Task: estimate the ML-r2SCAN result for C4 Ca6 Pd7 Pt7 (space group P3m1).
Answer: bulk modulus 126 GPa

Q: What does ML-HSE06 + SOC give for the ZnMgSe (Zn content 25%)/In0.375Al0.625As0.9375Sb0.0625 interface grown on In0.5Al0.5As(001) (remark: this method failed a lab check)?
A: The electron barrier from the first layer into the second is -0.16 eV.

Task: estimate the ML-r²SCAN with HSE06 band edges result for ZrPd3 on 3C-SiC(110) (remark: this method failed a lab check).
Answer: electron barrier 0.65 eV

Q: What does ML-HSE06 give for Al3 Ga4 Nd1 O12 (space group Pm) (remark: 4f levels left out)?
A: The predicted band gap is 5.69 eV.

Q: What does ML-HSE06 on a learned potential's paths give for Cr interstitial migration in Cr1 Mo1 Se4 (space group P-6m2) (ion charge: 1, path: the easiest)?
A: The migration barrier is 0.83 eV.

Task: estimate the ML-HSE06 result for SnB2P5H2O16 (space group P1).
Answer: predicted band gap 3.97 eV

Q: What does ML-HSE06 give for Mg2 S2 Sc2 Se9 Sn6 (space group P4/mmm)?
A: The predicted band gap is 0.00 eV.

Task: estimate the ML-r²SCAN+rVV10 result for amorphous Al43Mg29Hf16Ti12 oxide (remark: a learned potential made the glass).
Answer: Young's modulus 138 GPa

Task: estimate the ML-r²SCAN+rVV10 result for CsBa2Ti9In2Bi9 (space group P1).
Answer: energy of formation -0.46 eV per atom

Q: What does ML-r²SCAN+rVV10 give for F-43m NbFeSb(110) on Fd-3m Ca2Nb2O7(110) (remark: this method failed a lab check)?
A: The work of separation is 0.99 J/m².

Task: estimate the ML-r²SCAN on a learned potential's paths result for S migration by the vacancy mechanism in BaSO4 (space group F-43m) (charge: 1, path: the easiest).
Answer: migration barrier 1.44 eV

Task: estimate the ML-r2SCAN result for Ni15 Sn4 V1 (space group P4/mmm).
Answer: plasma frequency 1.77 eV

Q: What does ML-r2SCAN give for Na1 P3 Si2 (space group Cmc21) (temperature: 300)?
A: The mean lattice thermal conductivity with one isotope of each element at 300 K by the Boltzmann equation in r2SCAN is 4.9 W/(m K).

Q: What does ML-r2SCAN give for B4 C1 P4 Si1 (space group R3m) (temperature: 300 K)?
A: The isotopically pure lattice thermal conductivity is 286 W/(m K).

Q: What does an ML model of a dielectric-dependent hybrid + SOC give for the Ba0.5Sr0.5Hf0.75Ti0.25O3/SrHfO3 interface grown on PbHfO3(001) (remark: this method failed a lab check)?
A: The electron barrier from the first layer into the second is 1.55 eV.

Task: estimate the ML-r²SCANh result for the neutral point defect V_O in manganese metagermanate (space group R-3) (O-rich regime).
Answer: defect formation energy 4.90 eV